Li4Sn12As2Se9S2 (Cc) by ML-r2SCAN -> binding energy per atom relative to free atoms (SOC included) 3.20 eV per atom
In3GaRhIr2Sn2 (Amm2) by ML-r2SCAN -> binding energy per atom relative to free atoms (SOC included) 4.07 eV per atom
MgAu2F8 (I422) by ML-r2SCAN -> binding energy per atom relative to free atoms (SOC included) 3.33 eV per atom
Ca2Cu9Au (Pmmm) by ML-r2SCAN -> binding energy per atom relative to free atoms (SOC included) 3.71 eV per atom
La6Zn3Co3AsP4 (Fmmm) by ML-r2SCAN+rVV10 -> binding energy per atom relative to free atoms (SOC included) 4.68 eV per atom
LaIrB (P21/c) by ML-r2SCAN -> binding energy per atom relative to free atoms (SOC included) 6.27 eV per atom
SrPdInSn (R3m) by ML-r2SCAN -> binding energy per atom relative to free atoms (SOC included) 3.46 eV per atom
HgSbI (Cmcm) by ML-r2SCAN+rVV10 -> binding energy per atom relative to free atoms (SOC included) 1.80 eV per atom
AuPb3Sn (P42/mnm) by ML-r2SCAN+rVV10 -> binding energy per atom relative to free atoms (SOC included) 2.78 eV per atom
La2PdAu3 (P63/mmc) by ML-r2SCAN -> binding energy per atom relative to free atoms (SOC included) 4.60 eV per atom
Hf2Ta2Ni (I4/mmm) by ML-r2SCAN -> binding energy per atom relative to free atoms (SOC included) 6.53 eV per atom
C12H7CeN2O7 (Cc) by ML-r2SCAN+rVV10 -> binding energy per atom relative to free atoms (SOC included) 5.63 eV per atom
Ba3W (Cmcm) by ML-r2SCAN+rVV10 -> binding energy per atom relative to free atoms (SOC included) 3.25 eV per atom
OAu2In4 (Pnma) by ML-r2SCAN -> binding energy per atom relative to free atoms (SOC included) 3.24 eV per atom
Ni5ZnTe (P4/mmm) by ML-r2SCAN -> binding energy per atom relative to free atoms (SOC included) 3.82 eV per atom
Ag8IrSn2 (C2/m) by ML-r2SCAN -> binding energy per atom relative to free atoms (SOC included) 3.14 eV per atom
Ga4InC2Bi (P6/mmm) by ML-r2SCAN -> binding energy per atom relative to free atoms (SOC included) 3.58 eV per atom
Sc3Zr3AuP2 (P4/mmm) by ML-r2SCAN -> binding energy per atom relative to free atoms (SOC included) 5.33 eV per atom
Ta2VCr3 (Pmc21) by ML-r2SCAN -> binding energy per atom relative to free atoms (SOC included) 4.96 eV per atom
Y2Te5O13 (P-1) by ML-r2SCAN+rVV10 -> binding energy per atom relative to free atoms (SOC included) 4.79 eV per atom
ordered Sr0.75Ca0.25ScB2Ir2 (Pm) by ML-r2SCAN -> binding energy per atom relative to free atoms (SOC included) 5.95 eV per atom
YNiGa (Imma) by ML-r2SCAN -> binding energy per atom relative to free atoms (SOC included) 4.38 eV per atom
Na3Er7Nb14CoO44 (P-31m) by ML-r2SCAN -> binding energy per atom relative to free atoms (SOC included) 6.71 eV per atom
Al12Ag15Au5 (P-62m) by ML-r2SCAN -> binding energy per atom relative to free atoms (SOC included) 3.39 eV per atom